README: all listed values are machine-learned estimates of what the stated method would give and should not be cited as calculations or measurements. Some random noise has been added.

Note that the ML-estimated HSE06 pair binding energy for the B_Ca substitutional defect in the first coordination shell of a single Ti interstitial in fluorite CaF2 (remark: all defects neutral) is 1.75 eV.
The predicted relaxed work of adhesion for Pt(111) on SnO2(101) (rutile structure) with a sheet density of 1.2e15 O atoms per cm² between them (remark: not checked against measurements), using ML-estimated r2SCAN, is about 0.1 J/m2.
The complex binding energy (sum of the two neutral formation energies minus that of the neutral pair) for a defect pair in zinc-blende GaAs with a single Cl interstitial next to one C atom in place of a host As atom, according to ML-estimated HSE06, is 0.91 eV.
The value we adopt for the ML-estimated r2SCAN+rVV10 separation energy per unit area (after relaxation, impurity kept on the side that minimizes the energy) of the Pb(111)/MgO(110) (rock salt structure) junction incorporating 4.7e14 atoms/cm² of O (remark: this method failed a lab check: a work of adhesion's change between two substrates) is 0.95 J/m2.
Here the defect-defect binding energy for the S_O substitutional defect and Cd on the Si sublattice on neighbouring sites in HfSiO4 (remark: all defects neutral) is given by ML-estimated HSE06 as 2.46 eV.
According to ML-estimated HSE06, the pair binding strength (energy by which the neutral pair lies below its separate neutral constituents) for interstitial H and the B_Ga substitutional defect in adjacent positions in the In0.5Ga0.5As, with In and Ga in alternate (001) planes (the real alloy is mostly random) lattice equals 1.0 eV.
The ML-estimated HSE06 value of the complex binding energy (sum of the two neutral formation energies minus that of the neutral pair) for the Pd interstitial paired with one Ag atom in place of a host In atom at nearest-neighbour distance in bixbyite In2O3 is about 3.3 eV.
For reference, the ML-estimated r2SCAN work of adhesion (energy per area to part the interface into relaxed surfaces, leaving the impurity where the energy is lower) for the Ir(111)/ZnGa2O4(001) (spinel structure) interface after the addition of 1.2e15 atoms/cm² of Cl (remark: not checked against measurements) is 0.23 J/m2.
Applied to Cu(001)/rock salt-type TiC(110) with 0.17 ML of Cl between film and substrate (remark: not checked against measurements), ML-estimated r2SCAN gives the relaxed interfacial work of separation as 2.4 J/m².
Question: For the 1NN complex of an extra Na atom between lattice sites with the Pd_Ge substitutional defect in germanium, what is the neutral-pair binding energy in ML-estimated HSE06? Answer: about 1.34 eV.
What does ML-estimated r2SCAN give for the best-site segregation energy of the Ga (α-gallium)/Si(111) heterointerface hosting an interstitial Cl atom (remark: an idealized interface)? about -4.1 eV.
For the solute segregation energy (energy with the dopant at its preferred interface site less that with it in the semiconductor) for a single C atom replacing Si where PdSi meets Si(110) (remark: an idealized interface), the ML-estimated r2SCAN value is about -0.6 eV.
The entry for In2O3 (Ia-3) containing an extra S atom between lattice sites and the Pt-on-In substitution as nearest neighbours records the ML-estimated HSE06 pair stabilization energy (energy saved by combining two neutral defects into a neutral complex) as 0.6 eV.
For Sb substituting for Si placed at the Ir2Si-on-Si(111) interface (remark: an idealized interface), ML-estimated r2SCAN gives the segregation energy per atom (most stable interface position minus a position inside the semiconductor) as -0.8 eV.
